All results below come from a machine-learned surrogate that estimates what the named method would give; none is a calculation or measurement. Some random noise has been added.

Modelling substitutional P on the Sb site immediately neighbouring the Au_i defect in zinc-blende GaSb with ML-HSE06, one finds that the defect-pair binding energy (all species neutral, positive for attraction) is 0.0 eV.
Method: ML-HSE06; property: neutral-pair binding energy (positive when the pair is more stable than its separate neutral parts); structure: the 1NN complex of Al at an interstitial site with substitutional As on the Te site in ZnTe; value: about 2.3 eV.
At the ML-HSE06 level, the binding energy (cost of moving the two defects far apart, all species neutral) for N at a site normally held by S immediately neighbouring the W-on-Mo substitution in MoS2 (P63/mmc) is 0.5 eV.
The value we adopt for the ML-HSE06 pair stabilization energy (energy saved by combining two neutral defects into a neutral complex) of Zn occupying one B site and O at an interstitial site on neighbouring sites in BN (P63/mmc) is about 1.7 eV.
